Rough figures, taken from calculations and perturbed at random

formula  space group  system  theory  migration barrier (in all three dimensions) [eV]
rhombohedral LAO  R-3c, rhombohedral  chlorine hopping between interstitial positions, charge state +1  approximate r2SCAN meta-GGA  1.89